Source of all values: a machine-learned model estimating the named method's output, not calculations or measurements. Some random noise has been added.

At the ML-r2SCAN+rVV10 level, the relaxed separation work (lower of the values for leaving the impurity on the film or on the substrate) for Nb(110)/Ta-ended Ta2B(001) (CuAl2 structure) with 9.0e14 S atoms per square centimetre between film and substrate (remark: this method has passed no lab check, and failed one on pairs that react) is 2.9 J/m².
Here the minimum segregation energy (interface minus semiconductor interior, at the most favourable site) for an interface between Y (hcp) and Si(110) containing a single Bi atom replacing Si (remark: an idealized interface) is given by ML-r2SCAN as about -1.6 eV.
The ML-HSE06 data give the total binding energy (neutral cluster relative to all its separate neutral parts, positive if bound) for a complex of one vacancy and one In and two Se on adjoining lattice sites in Si (Fd-3m) as 7.3 eV.
The defect binding energy (pair and separate parts all uncharged, positive means bound) for a defect pair in rhombohedral LaAlO3 with interstitial Hf next to Br on the O sublattice, according to ML-HSE06, is -0.07 eV.
